- strontium calcium oxide (Sr2CaO3) in #164, La substitutional on Sr (LaSr): ML-r2SCAN with HSE06 band edges (remark: further charges may be stable) donor level (0/+1) above Ev 4.87 eV
- strontium zinc selenide (SrZnSe2) in #26, antisite Se on the Zn sublattice (SeZn): ML-HSE06 (remark: further charges may be stable) donor level (0/+1) above Ev 0.46 eV